Estimated by a model fitted to DFT

diamond-cubic carbon, Br diffusing interstitially, charge state +3 / ML-r2SCAN / migration barrier: 5.51 eV
gallium nitride, Li–Sr defect pair (Li_i–Sr_Ga) / ML-HSE06 / binding energy (positive if they attract) (Sr_Ga(0) + Li_i(+1) → Sr_Ga–Li_i(+1)): 0.36 eV
3C-silicon carbide, Zn–P defect pair (ZnSi–PSi) / surrogate HSE06 (remark: shallow levels aren't counted) / transition level below conduction band (0/-1): 1.52 eV
monoclinic gallium oxide, Ni–Hf defect pair (Ni_i–Hf_Ga) / ML-HSE06 (remark: shallow levels aren't counted) / transition level below conduction band (+2/+1): 1.4 eV
ferroelectric orthorhombic hafnium oxide, Lu–C defect pair (LuHf–CO) / surrogate HSE06 (remark: shallow levels aren't counted) / transition level above valence band (+3/+2): 3.01 eV
h-boron nitride [#194], Cl–N defect pair (Cl_i–N_B) / surrogate HSE06 / binding energy (positive if they attract) (N_B(0) + Cl_i(0) → N_B–Cl_i(0)): 3 eV
aluminum arsenide, Se–S defect pair (SeAs–SAs) / ML-predicted HSE06 / binding energy (positive if they attract) (S_As(+1) + Se_As(+1) + 2 e⁻ → S_As–Se_As(0)): 0.09 eV
HfZrO4 [Pc], Cd on Zr's site next to N on O's site, an ordered alloy / surrogate HSE06 (remark: shallow levels aren't counted) / transition level below conduction band (+2/+1): 3.89 eV